Calculated results with some random noise added

Q: What does approximate HSE06 give for the Cl-on-Te substitution and a vacancy on the Zn sublattice side by side in zinc-blende ZnTe?
A: The +1/0 level, VBM-referenced is -0.32 eV.

Task: estimate the approximate r2SCAN result for the He interstitial in TaN (P-6m2) (WC-type).
Answer: energy barrier for diffusion (excluding formation) (along [0 0 1]) 0.82 eV